Machine-learning estimates, not calculations

Compound, Space group, Case, Method, Migration barrier [eV]
diamond-cubic carbon, "Fd-3m, no. 227", "diffusion of interstitial O, -2 charge state", ML-r²SCAN, 2.8
Sc2O3, Ia-3, "As migration by the interstitial mechanism, bixbyite, charge -1", ML-predicted r²SCAN, 1.18
GaN, P63mc, "H migration by the interstitial mechanism, wurtzite, charge -1", ML-estimated r²SCAN, 1.68
α-quartz germanium oxide, "P3121, no. 152", "diffusion of interstitial Co, +3 charge state", ML-r²SCAN, 0.62
4H-silicon carbide, "P63mc, no. 186", "vacancy-assisted diffusion of substitutional Zn on Si sites, -1 charge state", ML-r²SCAN, 3.73
θ-aluminium oxide, "C2/m, no. 12", "diffusion of interstitial Fe, neutral", ML-predicted r²SCAN, 0.2
rhombohedral yttrium oxyfluoride, "R-3m, no. 166", "diffusion of interstitial W, +1 charge state", ML-predicted r²SCAN, 1.65
zinc-blende indium(III) phosphide, "F-43m, no. 216", "vacancy-assisted diffusion of substitutional Al on In sites, -3 charge state", ML-estimated r²SCAN, 2.26
ZnSe, F-43m, "Mn migration by the interstitial mechanism, zinc-blende, charge +1", estimated HSE, 0.51
anatase titania, "I41/amd, no. 141", "diffusion of interstitial As, +1 charge state", ML-predicted r²SCAN, 1.06
zinc-blende ZnTe, "F-43m, no. 216", "diffusion of interstitial Hf, +2 charge state", ML-HSE, 1.58
YF3, Pnma, "Pd migration by the interstitial mechanism, orthorhombic, charge +3", ML-estimated r²SCAN, 2.04
diamond-cubic silicon, "Fd-3m, no. 227", "diffusion of interstitial Br, -1 charge state", surrogate r²SCAN, 1.15
zinc-blende gallium(III) phosphide, "F-43m, no. 216", "diffusion of interstitial Bi, +1 charge state", surrogate r²SCAN, 1.1
Ga2O3, C2/m, "Se migration by the vacancy mechanism, β-phase, on O's site, paired with a vacancy of O, charge 0", ML-estimated HSE, 3.81
bulk 2H-tungsten diselenide, "P63/mmc, no. 194", "diffusion of interstitial Ta, +1 charge state", surrogate HSE, 1.72
fcc gold, "Fm-3m, no. 225", vacancy-assisted diffusion of substitutional Hf on Au sites, ML-estimated r²SCAN, 1.16
tetragonal zirconium oxide, "P42/nmc, no. 137", "vacancy-assisted diffusion of substitutional Cl on O sites, +3 charge state", ML-HSE, 1.26
hexagonal boron nitride, "P63/mmc, no. 194", "diffusion of interstitial Ru, +1 charge state", ML-r²SCAN, 0.44
polar orthorhombic hafnium dioxide, "Pca21, no. 29", "vacancy-assisted diffusion of substitutional N on O sites, +1 charge state", ML-estimated HSE, 1.27
Cu2O, Pn-3m, "Fe migration by the interstitial mechanism, cuprite, charge +3", surrogate r²SCAN, 0.58
rock-salt magnesia, "Fm-3m, no. 225", "diffusion of interstitial Bi, +3 charge state", ML-estimated r²SCAN, 2.09
Ru, P63/mmc, "W migration by the vacancy mechanism, hcp, on Ru's site, paired with a vacancy of Ru", surrogate r²SCAN, 2.49
zinc-blende gallium(III) arsenide, "F-43m, no. 216", "diffusion of interstitial Te, +1 charge state", surrogate HSE, 1.11